ML-r²SCAN gives FrY5S8 [C2/m] an effective mass of electrons of 0.8 m0.

ML-r2SCAN, without spin-orbit coupling, over all directions predicts that Na3H25C20I3N5 [P-42_1m] has an effective mass of electrons of 5 m0.

ML-r²SCAN gives Rb3RaTa3V6CO27 [P-1] an effective mass of electrons of 5 m0.

ML-r2SCAN+rVV10 gives In16Sb3AsP12 [P-4m2] an effective mass of electrons of 0.07 m0.

ML-r2SCAN+rVV10 gives K2GeTe3 [P-1] an effective mass of electrons of 0.9 m0.

ML-r2SCAN+rVV10 gives SnCF8 [P-42_1m] an effective mass of electrons of 0.9 m0.

ML-r2SCAN+rVV10 predicts that Lu6Ta2Tl2C3Cl18 [P21/m] has an effective mass of electrons of 8 m0.

ML-r²SCAN predicts that Ra2CaPoO6 [P2/c] has an effective mass of electrons of 0.5 m0.